Values estimated by a neural network for possibly hypothetical materials

ML-r²SCAN+U run on orthorhombic aluminum titanate (Al2TiO5) (space group Cmcm, orthorhombic), at 300 K finished: frequency below which heat is carried (50%) = 96 cm-1
ML-r²SCAN run on trigonal SrGeIrO6 (space group P312, trigonal), at 300 K finished: frequency below which heat is carried (50%) = 64 cm-1
ML-r²SCAN+rVV10 run on orthorhombic Fr2AgSb (space group Cmcm, orthorhombic), at 300 K finished: frequency below which heat is carried (50%) = 20 cm-1
ML-r²SCAN+rVV10 run on cubic sodium iodide (NaI) (space group Pm-3m, cubic), at 300 K finished: frequency below which heat is carried (50%) = 42 cm-1
ML-r²SCAN run on rhombohedral CaCu2Te2 (space group R-3m, rhombohedral), at 300 K finished: frequency below which heat is carried (50%) = 38 cm-1
ML-r²SCAN+U run on trigonal BaMn(AsO4)2 (space group P-3, trigonal), at 300 K finished: frequency below which heat is carried (50%) = 72 cm-1
ML-r²SCAN run on monoclinic NaMg2IO6 (space group P21/c, monoclinic), at 300 K finished: frequency below which heat is carried (50%) = 67 cm-1
ML-r²SCAN+U run on Ca2TaMoO6 (space group C2/m), at 300 K finished: frequency below which heat is carried (50%) = 74 cm-1
ML-r²SCAN+rVV10 run on AgMg2AlTe4 (space group I-42m), at 300 K finished: frequency below which heat is carried (50%) = 23 cm-1
ML-r²SCAN+U run on tetragonal Sr2CrNpO6 (space group I4/m, tetragonal), at 300 K finished: frequency below which heat is carried (50%) = 70 cm-1
ML-r²SCAN+U run on rhombohedral Sr3NiTiO6 (space group R-3c, rhombohedral), at 300 K finished: frequency below which heat is carried (50%) = 63 cm-1
ML-r²SCAN run on tetragonal SrCuNiO3 (space group I41/amd, tetragonal), at 300 K finished: frequency below which heat is carried (50%) = 73 cm-1
ML-r²SCAN+U run on tetragonal CrSnTaO6 (space group P42nm, tetragonal), at 300 K finished: frequency below which heat is carried (50%) = 73 cm-1
ML-r²SCAN run on Ho3NiGaSe7 (space group P63), at 300 K finished: frequency below which heat is carried (50%) = 29 cm-1
ML-r²SCAN run on trigonal Ba2CdRu2S2O13 (space group P312, trigonal), at 300 K finished: frequency below which heat is carried (50%) = 47 cm-1
ML-r²SCAN+rVV10 run on cubic MgHg2Be2Te5 (space group P-43m, cubic), at 300 K finished: frequency below which heat is carried (50%) = 29 cm-1
ML-r²SCAN+U run on C15H12MoN2O6 (space group P-1), at 300 K finished: frequency below which heat is carried (50%) = 46 cm-1
ML-r²SCAN+rVV10 run on orthorhombic Y(OH)2Cl (space group Pnma, orthorhombic), at 300 K finished: frequency below which heat is carried (50%) = 71 cm-1
ML-r²SCAN+rVV10 run on orthorhombic Cs2Pb3S4 (space group Fmmm, orthorhombic), at 300 K finished: frequency below which heat is carried (50%) = 25 cm-1
ML-r²SCAN run on tetragonal Ba2SrTi2O7 (space group I4/mmm, tetragonal), at 300 K finished: frequency below which heat is carried (50%) = 85 cm-1
ML-r²SCAN+U run on hexagonal Fe2BV3O12 (space group P63/m, hexagonal), at 300 K finished: frequency below which heat is carried (50%) = 51 cm-1
ML-r²SCAN+U run on tetragonal Hf2ZrTa3Co3O18 (space group P42nm, tetragonal), at 300 K finished: frequency below which heat is carried (50%) = 62 cm-1
ML-r²SCAN run on triclinic Ba2CaScGa2BiO9 (space group P-1, triclinic), at 300 K finished: frequency below which heat is carried (50%) = 42 cm-1
ML-r²SCAN run on orthorhombic CaNi3O4 (space group Pmn21, orthorhombic), at 300 K finished: frequency below which heat is carried (50%) = 78 cm-1